Q: What does ML-r2SCAN+U give for triclinic Hf7ZrNi8F48 [No. 1]?
A: The conduction-band effective mass is 41 m₀.

Task: estimate the ML-PBEsol + spin-orbit coupling result for La3Al7 [Cmmm].
Answer: resistivity ρ at 300 K 68 μΩ-cm

Task: estimate the ML-r2SCAN+rVV10 with HSE06 band edges result for orthorhombic SrCaSi(001) deposited on hexagonal GaS(0001).
Answer: valence band offset (SrCaSi relative to GaS) 1.90 eV

Q: What does ML-r2SCAN+rVV10 with HSE06 band edges give for Cmcm TiSi2(001) on Pnma TaVO5(100) (remark: this method failed a lab check)?
A: The n-type Schottky barrier height is 0.03 eV.